ML-HSE06 + spin-orbit coupling gives the GaSb0.8125As0.1875–In0.5Ga0.5As0.6875Sb0.3125 heterointerface, strained to GaSb (001) (remark: this method failed a lab check) a valence band offset (GaAs0.1875Sb0.8125 relative to In0.5Ga0.5As0.6875Sb0.3125) of 0.2 eV.